These calculated values have been blurred a little, so none is exact

Calculations on B on Ge's site next to B on Ge's site in diamond-cubic Ge (Fd-3m) with approximate HSE yield a complex binding energy for Fermi energy at mid-gap (positive means attraction) of -0.84 eV. Calculations on V_O–N_O in rhombohedral LAO (#167) with approximate HSE yield a (3+/2+) thermodynamic transition level above the valence band edge of 1.18 eV. With approximate HSE, we obtain for the point defect V_Hf in monoclinic hafnia (#14) (remark: v_Hf(+1) can rearrange into a lower defect; the host may rearrange around v_Hf(+1); a lower state of v_Hf(+1) may be missing; the host may rearrange around v_Hf(0)) a (+/0) thermodynamic transition level above the valence band edge of 1.11 eV. With approximate HSE, we obtain for H_i–Cl_S in 2H-molybdenum disulphide a complex binding energy for Fermi energy at the conduction band edge (positive means attraction) of 0.46 eV.